Compound; Method; Remark; Change in threshold voltage [V]
a-SiO2/a-HfO2 (oxide layer: 75% B + 25% Ti); ML-r2SCAN; "a learned potential made the glass; this method failed a lab check; the HfO2 is largely crystalline"; -0.10